Q: What does ML-r²SCAN give for 3C-SiC(110) with a Lu5Si3 overlayer?
A: The interfacial energy is 1.99 J/m2.

Q: What does ML-r²SCAN+U give for LiFe(O2)2 in P42/n?
A: The formation enthalpy is -1.01 eV/atom.

Task: estimate the ML-LDA result for EuMoO3 in Pm-3m.
Answer: K0 218 GPa

Q: What does ML-r²SCAN give for Mg6FeCr3 in R32?
A: The K0 is 53 GPa.